Within ML-r2SCAN+rVV10, amorphous YZrO$_{x}$ (Y:Zr = 67:33) (remark: a learned potential made the glass) is found to have an E$_{form}$ of -3.77 eV/atom.
The (100) surface of Li2C (Pnnm) was studied in ML-r2SCAN, where its electron work function equals 2.73 eV.